Estimated by a model fitted to DFT

Within surrogate DFT (r2SCAN), migration of the vanadium interstitial in zircon-type ZrSiO₄ (neutral) is found to have a migration barrier of 0.77 eV. Diffusing Ga interstitials in charge state +1 in SiO2 (α-quartz) was studied in ML-predicted r2SCAN, where its long-range migration barrier equals 0.35 eV.